# Estimates from a network trained on simulations (not first-principles results)

[ML-r2SCAN] orthorhombic BeGa4S7 in Imm2, No. 44: estimated VBM–CBM gap = 2.13 eV
[ML-r2SCAN+U+rVV10 and HSE06] orthorhombic Cs5CrCl8 in Cmmm, No. 65: static relative permittivity = 5.36
[ML-r2SCANh] orthorhombic BiLuO3 in Pnma, No. 62: static relative permittivity = 39.0
[ML-r2SCAN with HSE06 band edges] LiTaO3 in R3c, Bi on Ta's site, in the growth that favours it most (remark: further charges may be stable): formation energy (EF = Eg/2) = 1.75 eV